Neural-network predictions for real and hypothetical materials (not first-principles results):

Na₃AsSe₄ (10-1) (space group P1), from the bulk band edges by ML-hybrid DFT (HSE06) -> ionization potential 5.29 eV
SiPt3O8 (space group Immm), (010) surface, from the bulk band edges by ML-DFT (r2SCAN) -> ionization potential 7.17 eV
CsCuCl₃ (110) (space group C222₁), from the bulk band edges by ML-hybrid DFT (HSE06) -> ionization potential 6.95 eV
Rb₃Ac₂AuS₄ (001) (space group P2/m), from the bulk band edges by ML-DFT (r2SCAN) -> ionization potential 2.16 eV
Gd₃Lu₄ScH₈O₈ (100) (space group P-4), from the bulk band edges by ML-DFT (r2SCAN) -> ionization potential 4.89 eV
ordered Mg₀.₇₅Hg₀.₂₅Se (210) (space group P-43m), from the bulk band edges by ML-hybrid DFT (HSE06) -> ionization potential 6.66 eV
Sr₅Be₃Ag₄F₂₀ (010) (space group P2/c), from the bulk band edges by ML-DFT (r2SCAN) -> ionization potential 6.13 eV
La₂NiGeO₆ (10-1) (space group P2₁/c), from the bulk band edges by ML-DFT (r2SCAN) -> ionization potential 5.86 eV
Ni-diopside (CaNiSi₂O₆), (010)-oriented surface, from the bulk band edges by ML-r2SCAN+U -> ionization potential 7.20 eV
Ni₃Fe₄V₆O₂₄ (01-1) (space group P-1), from the bulk band edges by ML-r2SCAN+U -> ionization potential 7.64 eV
Dy₄Ag₄Hg₄Se₃S₉ (10-1) (space group P-1), from the bulk band edges by ML-r2SCAN+rVV10 (remark: 4f levels left out) -> ionization potential 5.63 eV
BeTe (space group P63mc), (11-20) surface, from the bulk band edges by ML-hybrid DFT (HSE06) -> ionization potential 5.53 eV
Sr₂Ta₂O₇ (011) (space group Cmcm), from the bulk band edges by ML-hybrid DFT (HSE06) -> ionization potential 7.26 eV
ordered Sn₀.₇₅Ge₀.₂₅O₂ (010) (space group C2/c), from the bulk band edges by ML-DFT (r2SCAN) -> ionization potential 8.12 eV
κ-AlF₃ (110), from the bulk band edges by ML-DFT (r2SCAN) -> ionization potential 11.51 eV
C8H9FN6O (space group P-1), (011) surface, from the bulk band edges by ML-hybrid DFT (HSE06) -> ionization potential 6.71 eV
SrZn(CO₃)₂ (10-14) (space group R-3), from the bulk band edges by ML-DFT (r2SCAN) -> ionization potential 6.48 eV
BiCuS2 (space group Pnma), (110) surface, from the bulk band edges by ML-r2SCAN+rVV10 -> ionization potential 4.95 eV
Fr₃CsBe₈Br₁₅Cl₅ (311) (space group Amm2), from the bulk band edges by ML-r2SCAN+rVV10 -> ionization potential 7.18 eV
SrBi2As2O7 (space group R32), (0001) surface, from the bulk band edges by ML-DFT (r2SCAN) -> ionization potential 4.87 eV
CaPbO₃ (130) (space group Cmcm), from the bulk band edges by ML-DFT (r2SCAN) -> ionization potential 5.32 eV
Ga₂GeSe (110) (space group I-42d), from the bulk band edges by ML-hybrid DFT (HSE06) -> ionization potential 5.24 eV
K₂UGeO₆ (121) (space group P4₂/m), from the bulk band edges by ML-DFT (r2SCAN) -> ionization potential 6.55 eV
Mg₂BN₂F (010) (space group Pnma), from the bulk band edges by ML-DFT (r2SCAN) -> ionization potential 4.86 eV